1. cubic Au6 La1 Y2 (Pm-3m, No. 221): ML-r2SCAN meta-GGA ⟨ω_ph⟩ 85 1/cm